compound & space group & case & method & remark & result \\
\hline
Ba2 F10 Zn3 & C2/m & missing fluorine atom & ML-r²SCAN with HSE06 band edges & further charges may be stable & (0/+) defect level above the top of the valence band 5.34 eV \\
crystalline Sb$_{3}$ZrN$_{4}$ in contact with amorphous alumina & - & - & ML-DFT (r2SCAN) & a learned potential made the glass; this method failed a lab check & effective work function 4.07 eV \\